crystal, method, remark, conduction band lineup (insulator measured from the semiconductor) [eV]
4H-SiC/Zn₀.₆Y₀.₄O₀.₇₃N₀.₃₁ interface, ML-r2SCAN with hybrid band edges, a learned potential made the glass; this method failed a lab check, -1.2
amorphous YLaO3 on monolayer MoS2, ML-r2SCAN with hybrid band edges, a learned potential made the glass; this method failed a lab check, 3.7